Approximate values: calculated results with some random noise added.

With the approximate r²SCAN (VASP, relaxed) functional, the segregation energy from the bulk for a-Ti0.33(Si,Ge)0.67/Si0.5Ge0.5 interface model 4 with P_Ge in plane 3 (site 3, first shell of 3 Ge and 1 Si) works out to 0.04 eV.
Approximate r²SCAN transition level above valence band (+1/0) for Al on Zr's site next to Ga on Hf's site in HfZrO4 (Pc, an ordered alloy) (remark: the host may rearrange around Al_Zr–Ga_Hf(+1); the host may rearrange around Al_Zr–Ga_Hf(0)): 0.74 eV.
Going by approximate r²SCAN+rVV10 with HSE06 band edges, the hole barrier from the lower sheet into the upper for the Mg(OH)2/CdBr2 vdW heterojunction (remark: this method failed a lab check: barrier for holes) should be -1.94 eV.
Using approximate r²SCAN, we find that the energy relative to the main interface site (in place of Ga, in the interior of In0.25Ga0.75As) for the Si-for-Ga or Si-for-In substitution at the heterointerface of In0.25Ga0.75As on (001)-oriented GaAs (sheet concentration of 1.56×10¹⁴ atoms/cm²) is -0.06 eV.
For the Hg0.5625Cd0.4375Te/MgTe interface on CdTe(001), the hole barrier from the first layer into the second expected from approximate HSE06+SOC is about 1.10 eV.
For the complex formed by N substituting for O and Zn substituting for Al (NO–ZnAl) in alpha-Al2O3, approximate r²SCAN gives the transition level above valence band (-1/-2) as about 3.12 eV.
For the electron barrier from the first layer into the second for the GaAs0.4375P0.5625/In0.25Al0.3125Ga0.4375P interface on GaAs(001), the approximate HSE06+SOC value is about -0.30 eV.
